Estimated by a model fitted to DFT

Within surrogate HSE06, the complex formed by a Cu interstitial and a K interstitial in theta-Al2O3 (C2/m) is found to have a binding energy of the complex (Cu(i)^+1 + K(i)^+1 → (Cu(i)-K(i))^+2, positive = bound) of -0.27 eV. Within surrogate HSE06, the complex formed by a Mn-for-Mg substitution and a Sn-for-Mg substitution in MgO (Fm-3m) is found to have a binding energy of the complex (Mn(Mg)^0 + Sn(Mg)^0 → (Mn(Mg)-Sn(Mg))^0, positive = bound) of 0.31 eV. Within estimated HSE06, Sn on Hf's site next to interstitial H in monoclinic HfO2 (P21/c) is found to have a binding energy of the complex (Sn(Hf)^0 + H(i)^-1 → (Sn(Hf)-H(i))^-1, positive = bound) of 0.41 eV. The complex formed by an Al-for-La substitution and a K-for-La substitution in A-La2O3 was studied in ML-HSE06, where its binding energy of the complex (Al(La)^0 + K(La)^0 → (Al(La)-K(La))^0, positive = bound) equals 0.89 eV.